Estimated by a model fitted to DFT

## α-quartz SiO2 [#154], Na_i-Li_Si complex
estimated HSE06 results
remark: shallow levels aren't counted
(1+/2+) charge transition level below the CBM: 7.56 eV

## GaSb-I, C_i-Re_Ga complex
ML-HSE06 results
E_b for Re_Ga[0] + C_i[0] → (Re_Ga–C_i)[0] (isolated defects minus complex): 1 eV

## hcp Ti [#194], Ti-vacancy-assisted migration of Ti-site As
ML-predicted r2SCAN results
migration barrier: 0.92 eV

## monoclinic HfO2 [P21/c], La on Hf's site next to interstitial vanadium (V, which isn't a vacancy)
surrogate HSE06 results
E_b for Fermi level at the host's own trapped hole's level (isolated defects minus complex): 0.02 eV

## ordered Hf0.5Zr0.5O2 [#7], W_Hf-P_O complex, ordered alloy phase
ML-estimated HSE06 results
remark: shallow levels aren't counted
(3+/5+) charge transition level above the VBM: 2.07 eV

## ZB InP, N_P-I_P complex
ML-estimated HSE06 results
remark: shallow levels aren't counted
(0/2+) charge transition level above the VBM: 1.18 eV

## sapphire (Al2O3), Se_O-Cl_O complex
surrogate HSE06 results
E_b for neutral defects (isolated defects minus complex): 0.49 eV

## 3C-SiC [#216], interstitial In diffusion, 1+ charge state
estimated r2SCAN results
migration barrier: 2.43 eV